orthorhombic SnTa2V in Ama2 was studied in ML-DFT-r2SCAN, where its ε″ (interband, 0.75 eV) equals 46.5.
Ba3Pt2Sn4 in C2/m was studied in ML-DFT-r2SCAN, where its smallest principal Drude plasma energy ħω_p equals 1.28 eV.
Y4Ag3Br in Pmm2 was studied in ML-DFT-r2SCAN, where its optical absorption per unit volume of a small spherical particle in water between 700 and 1350 nm equals 6.85 μm²/μm³.
Zr3U2Tl4Te8Pd in C2/m was studied in ML-r2SCAN+rVV10, where its energy of formation including the spin-orbit interaction equals -0.79 eV per atom.